Estimated by a model fitted to DFT

| Formula | Theory | Work of separation [J/m²] |
|---|---|---|
| Rh (100) on top of Ni₂B (101) | estimated r2SCAN+rVV10 | 4.62 |